| formula | symmetry | functional | remark | result |
|---|---|---|---|---|
| Zr3Co on a-HfO2, interfacial oxygen 2 nm⁻² | - | ML-r²SCAN | a learned potential made the glass | work per unit area to separate the interface without relaxation 3.66 J/m2 |
| junction between β-Al1.25In0.5Ga0.25O3 and β-AlxIn1−xGaO3 (x = 0.5), coherently strained to (001)-oriented β-AlIn0.25Ga0.75O3 | - | an ML model of a dielectric-dependent hybrid+SOC | this method failed a lab check | VBO (β-Al1.25In0.5Ga0.25O3 relative to β-Al0.5In0.5GaO3) -0.35 eV |
| Zr5Mn | C2/m | ML-r²SCAN | - | free-carrier plasma frequency 3.21 eV |
| junction between InP and AlxGa1−xSb (x = 0.5625), coherently strained to (001)-oriented GaSb | - | ML-HSE06+SOC | this method failed a lab check | CBO (Al0.5625Ga0.4375Sb relative to InP) 0.91 eV |